Estimates for ideal, clean interfaces

Crystal; Method; Remark; Result
film of orthorhombic FeAl6(001) on cubic HoHg(110); ML-r²SCAN+rVV10; -; ideal work of separation (W_sep) 2.32 J/m2
P6422 TaSi2(10-10) on Pm-3m SrHg(100); ML-r²SCAN+rVV10; -; ideal work of separation (W_sep) 2.14 J/m2
film of tetragonal TaTe4(100) on tetragonal AcOCl(001); ML-r²SCAN+rVV10; this method failed a lab check: work of separation; ideal work of separation (W_sep) 0.3 J/m2
Ag(001) deposited on TaB(111) (CrB type); ML-r²SCAN+rVV10; this method has passed no lab check, and failed one on pairs that react; separation work 2.71 J/m2
film of orthorhombic YGe(010) on hexagonal Ti(10-11); ML-r²SCAN+rVV10; -; ideal work of separation (W_sep) 3.05 J/m2
P-3m1 NiTe2(0001) on R-3m AgScO2(0001); ML-r²SCAN+rVV10; this method failed a lab check: work of separation; ideal work of separation (W_sep) 1.19 J/m2
P63/mmc Ti2GaN(0001) on P21/c Ca3WO6(001); ML-r²SCAN+rVV10; this method failed a lab check: work of separation; ideal work of separation (W_sep) 2.56 J/m2
film of cubic Co(100) on hexagonal NiAs(10-10); ML-r²SCAN+rVV10; -; ideal work of separation (W_sep) 2.79 J/m2
film of hexagonal ZrTe(10-10) on orthorhombic ZnAs(010); ML-r²SCAN+rVV10; this method failed a lab check: work of separation; ideal work of separation (W_sep) 0.37 J/m2
film of monoclinic TaAs2(20-1) on cubic PtAl(110); ML-r²SCAN+rVV10; -; ideal work of separation (W_sep) 2.31 J/m2
film of cubic Pd(100) on hexagonal NiSb(0001); ML-r²SCAN+rVV10; -; ideal work of separation (W_sep) 3.63 J/m2
film of orthorhombic WTe2(001) on cubic ScNi2(110); ML-r²SCAN+rVV10; -; ideal work of separation (W_sep) 1.68 J/m2
Co(0001) on Si3N4(0001) (β-silicon nitride structure); ML-r²SCAN+rVV10; this method failed its lab check; separation work 2.64 J/m2
film of cubic LuRh2(100) on orthorhombic HfSi(210); ML-r²SCAN+rVV10; -; ideal work of separation (W_sep) 3.51 J/m2
film of cubic Mo(100) on cubic HoHg(100); ML-r²SCAN+rVV10; -; ideal work of separation (W_sep) 3.52 J/m2
P63/mmc Tc(10-10) on Fm-3m Al(110); ML-r²SCAN+rVV10; -; ideal work of separation (W_sep) 3.72 J/m2